Predictions of a model fitted to DFT for real and hypothetical materials:

crystal, symmetry, theory, TD [K]
AsAu2Lu10Pd12, Aea2, ML-r²SCAN, 222
AlAu9Pd4TeZn2, P4/nmm, ML-r²SCAN, 178
CaFeGa2Pt2, P42/nmc, ML-r²SCAN, 220
AgAlTe4, P2/m, ML-r²SCAN+rVV10, 187
Ni23Si4Ta6Yb3, P-1, ML-r²SCAN, 404
Cu2Ge2Sc, I4/mmm, ML-r²SCAN, 378
AlGePd4Zn2, P4/mmm, ML-r²SCAN, 266
Al3CuSr, P2/m, ML-r²SCAN, 415
Ge2TmY, Cmcm, ML-r²SCAN, 324
AlLi2NiO4, P2/m, ML-r²SCAN+U, 786
Ba2Cr2O7, Fd-3m, ML-r²SCAN+U, 332
Ge2SiTi3Zr3, P-62m, ML-r²SCAN, 472
Al3ORh2, P-6m2, ML-r²SCAN, 502
Ag2Ba5Cu2Ni3P3, P63mc, ML-r²SCAN, 225
Zr2Si2AsSe, P4/nmm, ML-r²SCAN, 454
LaMg2Sc3, Pm, ML-r²SCAN, 287